A fitted model's guesses.

Q: What does ML-r2SCAN meta-GGA give for Co₂CuSe₄ (Fd3̄m)?
A: The F_vib(50 K) is 34 meV per atom.

Q: What does ML-r²SCAN+U and HSE06 give for URb₂Cl₆ (Fm3̄m)?
A: The total infrared intensity is 1038 km/mol.

Task: estimate the ML-r²SCAN+rVV10 result for the (100) face of Al₂GeSe₄ (C2/m).
Answer: predicted surface gap 0.8 eV

Q: What does ML-r2SCAN meta-GGA give for Al₂Cu₄Zr (I4/mmm)?
A: The E is 180 GPa.